Estimates from a network trained on simulations for real and hypothetical materials

orthorhombic PdRbCsS2 [#44] / ML-r2SCAN meta-GGA (remark: without LO-TO splitting) / highest zone-center phonon: 317 cm-1
Ga2SnBi2 [P21/m] / ML-r²SCAN+rVV10 (remark: without LO-TO splitting) / highest zone-center phonon: 171 cm-1
monoclinic Sc2MnSe2S2 [#8] / ML-r2SCAN meta-GGA (remark: without LO-TO splitting) / highest zone-center phonon: 323 cm-1
tetragonal Al2Ca3Si9O23 [#139] / ML-r2SCAN meta-GGA (remark: without LO-TO splitting) / highest zone-center phonon: 1209 cm-1
triclinic Al6Hf4C3N2 [#1] / ML-r2SCAN meta-GGA (remark: without LO-TO splitting) / highest zone-center phonon: 751 cm-1
monoclinic TeS2 [#14] / ML-r²SCAN+rVV10 (remark: without LO-TO splitting) / highest zone-center phonon: 415 cm-1
trigonal Mg2YbN2 [#164] / ML-r2SCAN meta-GGA (remark: without LO-TO splitting) / highest zone-center phonon: 545 cm-1
cubic Ti7Ta [#225] / ML-r2SCAN meta-GGA (remark: without LO-TO splitting) / highest zone-center phonon: 255 cm-1
monoclinic IrRh2ZrB [#12] / ML-r2SCAN meta-GGA (remark: without LO-TO splitting) / highest zone-center phonon: 671 cm-1
tetragonal SnCrSr2O6 [#87] / ML-r²SCAN+U (remark: without LO-TO splitting) / highest zone-center phonon: 784 cm-1
triclinic In2CrV3Th6B6C11 [#1] / ML-r2SCAN meta-GGA (remark: without LO-TO splitting) / highest zone-center phonon: 1290 cm-1
OsSbTe [P21/c] / ML-r2SCAN meta-GGA (remark: without LO-TO splitting) / highest zone-center phonon: 245 cm-1
triclinic Pb2V2O11Se2 [#2] / ML-r2SCAN meta-GGA (remark: without LO-TO splitting) / highest zone-center phonon: 936 cm-1
orthorhombic MnY3O6 [#36] / ML-r²SCAN+U (remark: without LO-TO splitting) / highest zone-center phonon: 647 cm-1
ZnSb2Xe4F20 [I-4] / ML-r²SCAN+rVV10 (remark: without LO-TO splitting) / highest zone-center phonon: 662 cm-1
orthorhombic AlZnPSe [#52] / ML-r²SCANh (remark: without LO-TO splitting) / highest zone-center phonon: 450 cm-1
triclinic Pd2Nd4Ca2S5O5 [#2] / ML-r2SCAN meta-GGA (remark: without LO-TO splitting) / highest zone-center phonon: 554 cm-1
orthorhombic Cu2VMg3H8O11 [#52] / ML-r²SCAN+U (remark: without LO-TO splitting) / highest zone-center phonon: 3711 cm-1
monoclinic RhF2 [#14] / ML-r²SCAN+U (remark: without LO-TO splitting) / highest zone-center phonon: 514 cm-1
rhombohedral NbLi7O6 [#146] / ML-r2SCAN meta-GGA (remark: without LO-TO splitting) / highest zone-center phonon: 743 cm-1
Na2GaSbN2O9 [R3m] / ML-r²SCANh (remark: without LO-TO splitting) / highest zone-center phonon: 1343 cm-1
triclinic CrZn2Al4SmSe8O3 [#2] / ML-r2SCAN meta-GGA (remark: without LO-TO splitting) / highest zone-center phonon: 768 cm-1
orthorhombic Ag6Ba5 [#65] / ML-r2SCAN meta-GGA (remark: without LO-TO splitting) / highest zone-center phonon: 127 cm-1
orthorhombic AsAlSe3 [#40] / ML-r²SCAN+rVV10 (remark: without LO-TO splitting) / highest zone-center phonon: 402 cm-1